Values estimated by a neural network for real and hypothetical materials (not calculations)

Calculations on ScAl3 on Si(001), with segregated Bi with ML-r2SCAN with HSE06 band edges (remark: this method failed a lab check) yield an Ec − EF at the interface of 0.2 eV.
With ML-r2SCAN with HSE06 band edges, we obtain for the ZrSi2–AlN(000-1) interface (remark: this method failed a lab check) an Ec − EF at the interface of 2.4 eV.
With ML-r2SCAN with HSE06 band edges, we obtain for the ScIn3–Si(110) interface, with Sr segregation (remark: this method failed a lab check) an Ec − EF at the interface of 0.4 eV.
With ML-r2SCAN with HSE06 band edges, we obtain for the VRh3–AlN(10-10) interface (remark: this method failed a lab check) an Ec − EF at the interface of 3.0 eV.
Calculations on the La2Sb–AlGaAs2(001) interface with ML-r2SCAN with HSE06 band edges (remark: this method failed a lab check) yield an Ec − EF at the interface of 0.5 eV.
Calculations on the Co–AlN(000-1) interface with ML-r2SCAN with HSE06 band edges (remark: this method failed a lab check) yield an Ec − EF at the interface of 3.0 eV.
Calculations on the RhBi2–Si(111) interface, with Te segregation with ML-r2SCAN with HSE06 band edges (remark: this method failed a lab check) yield an Ec − EF at the interface of 0.5 eV.
With ML-r2SCAN with HSE06 band edges, we obtain for the AgZn–AlGaN2(0001) interface (remark: this method failed a lab check) an Ec − EF at the interface of 1.6 eV.
With ML-r2SCAN with HSE06 band edges, we obtain for ZrPt3 on BP(001) (remark: this method failed a lab check) an Ec − EF at the interface of 1.2 eV.
With ML-r2SCAN with HSE06 band edges, we obtain for the Nb3Ga–β-Ga2O3(100) interface (remark: this method failed a lab check) an Ec − EF at the interface of 0.3 eV.
With ML-r2SCAN with HSE06 band edges, we obtain for the VNi3–InP(110) interface (remark: this method failed a lab check) an Ec − EF at the interface of 0.3 eV.
With ML-r2SCAN with HSE06 band edges, we obtain for the Mg3La–c-BN(001) interface (remark: this method failed a lab check) an Ec − EF at the interface of 3.2 eV.
With ML-r2SCAN with HSE06 band edges, we obtain for the ScIn3–c-BN(110) interface (remark: this method failed a lab check) an Ec − EF at the interface of 2.5 eV.
Calculations on VSn2 on β-Ga2O3(-201) with ML-r2SCAN with HSE06 band edges (remark: this method failed a lab check) yield an Ec − EF at the interface of 0.3 eV.
With ML-r2SCAN with HSE06 band edges, we obtain for the V2AlC–InGaAs2(001) interface (remark: this method failed a lab check) an Ec − EF at the interface of -0.2 eV.
Calculations on Rh3Se8 on Ge(111) with ML-r2SCAN with HSE06 band edges (remark: this method failed a lab check) yield an Ec − EF at the interface of 0.4 eV.
With ML-r2SCAN with HSE06 band edges, we obtain for the Lu5Si3–4H-SiC(0001) interface (remark: this method failed a lab check) an Ec − EF at the interface of 1.2 eV.
Calculations on the Co3B–α-Ga2O3(0001) interface with ML-r2SCAN with HSE06 band edges (remark: this method failed a lab check) yield an Ec − EF at the interface of 0.8 eV.
With ML-r2SCAN with HSE06 band edges, we obtain for the Pt5Ga3–Si(111) interface (remark: this method failed a lab check) an Ec − EF at the interface of 0.7 eV.
Calculations on the Pt3Zn–ZnO(0001) interface with ML-r2SCAN with HSE06 band edges (remark: this method failed a lab check) yield an Ec − EF at the interface of 0.7 eV.
With ML-r2SCAN with HSE06 band edges, we obtain for the HfAl3–6H-SiC(0001) interface (remark: this method failed a lab check) an Ec − EF at the interface of 0.9 eV.
Calculations on the V2C–AlSb(110) interface with ML-r2SCAN with HSE06 band edges (remark: this method failed a lab check) yield an Ec − EF at the interface of 0.8 eV.
Calculations on NbCr2 on Ge(110) with ML-r2SCAN with HSE06 band edges (remark: this method failed a lab check) yield an Ec − EF at the interface of 0.5 eV.
Calculations on LaPd5 on O-terminated diamond(111) with ML-r2SCAN with HSE06 band edges (remark: this method failed a lab check) yield an Ec − EF at the interface of 4.3 eV.
Calculations on the PdSi–AlGaN2(10-10) interface with ML-r2SCAN with HSE06 band edges (remark: this method failed a lab check) yield an Ec − EF at the interface of 1.6 eV.
Calculations on the IrTe2–AlN(0001) interface with ML-r2SCAN with HSE06 band edges (remark: this method failed a lab check) yield an Ec − EF at the interface of 2.0 eV.
Calculations on the PdSi–ZnO(0001) interface with ML-r2SCAN with HSE06 band edges (remark: this method failed a lab check) yield an Ec − EF at the interface of -0.5 eV.
With ML-r2SCAN with HSE06 band edges, we obtain for the ZrOs2–Cd2SeTe(001) interface (remark: this method failed a lab check) an Ec − EF at the interface of 0.0 eV.
Calculations on Sc on β-Ga2O3(001) with ML-r2SCAN with HSE06 band edges (remark: this method failed a lab check) yield an Ec − EF at the interface of 0.0 eV.
Calculations on ZrOs2 on H-terminated diamond(110) with ML-r2SCAN with HSE06 band edges (remark: this method failed a lab check) yield an Ec − EF at the interface of 4.3 eV.
Calculations on the TiB2–3C-SiC(001) interface with ML-r2SCAN with HSE06 band edges (remark: this method failed a lab check) yield an Ec − EF at the interface of 0.3 eV.
Calculations on FeGe on Ge(111) with ML-r2SCAN with HSE06 band edges (remark: this method failed a lab check) yield an Ec − EF at the interface of 0.6 eV.